Neural-network predictions for real and hypothetical materials (not simulated directly)

Calculations on TmV2Mn10 (Immm) with ML-r²SCAN yield a formation energy of -0.05 eV/atom.